Estimated by a model fitted to DFT

Crystal & Symmetry & System & Method & Result \\
\hline
HfZrO4 & Pc & B on Hf's site next to Mg on Zr's site, an ordered alloy & estimated HSE06 & Eb (neutral pair from neutral constituents, isolated defects minus complex) 1.54 eV \\
4H-SiC & - & Sc replacing Si complexed with Bi replacing Si (Sc_Si–Bi_Si) & ML-HSE06 & Eb ((Bi_Si–Sc_Si) (q = -2) formed from Bi_Si (q = -1) + Sc_Si (q = -1), isolated defects minus complex) -0.28 eV \\
zinc blende InP & F-43m, No. 216 & Li interstitial complexed with La replacing In (Li_i–La_In) & ML-estimated HSE06 & Eb (neutral pair from neutral constituents, isolated defects minus complex) 0.08 eV \\
beta-Si3N4 & P6_3/m, No. 176 & Se replacing N complexed with As replacing Si (Se_N–As_Si) & estimated HSE06 & Eb ((As_Si–Se_N) (q = -2) formed from As_Si (q = -1) + Se_N (q = -1), isolated defects minus complex) 1.91 eV \\
HfO2 & Pca2_1, No. 29 & Li interstitial complexed with C replacing Hf (Li_i–C_Hf) & ML-predicted HSE06 & Eb ((C_Hf–Li_i) (q = -3) formed from C_Hf (q = -4) + Li_i (q = +1), isolated defects minus complex) 2.42 eV \\
diamond cubic Si & Fd-3m & In on Si's site next to interstitial vanadium (V, which isn't a vacancy) & ML-estimated HSE06 & Eb ((In_Si–vanadium_i) (q = 0) formed from In_Si (q = -1) + vanadium_i (q = +1), isolated defects minus complex) 0.7 eV \\
2H-MoS2 & - & Na interstitial complexed with Ti replacing Mo (Na_i–Ti_Mo) & ML-estimated HSE06 & Eb ((Ti_Mo–Na_i) (q = -1) formed from Ti_Mo (q = -2) + Na_i (q = +1), isolated defects minus complex) 0.88 eV \\
wurtzite ZnO & P6_3mc, No. 186 & Br replacing O complexed with Al replacing Zn (Br_O–Al_Zn) & ML-estimated HSE06 & Eb (Fermi energy at the valence band edge, isolated defects minus complex) -0.83 eV \\